Estimates for ideal, clean interfaces

We ran estimated r2SCAN+rVV10 on RhSi (001) (FeSi type) with an Al (001) overlayer (remark: this method has passed no lab check, and failed one on pairs that react) and found that its work of separation (WoS) is 2.58 J/m^2.